Surrogate-model predictions:

trigonal Al2 Ca1 La2 O9 Ti1 (P3c1) was studied in ML-r2SCAN, where its εs equals 40.2. Within ML-r2SCAN+rVV10, the monoclinic O2 Sb2 Se1 (101̄) surface (C2/m) is found to have a surface energy σ of 0.26 J/m².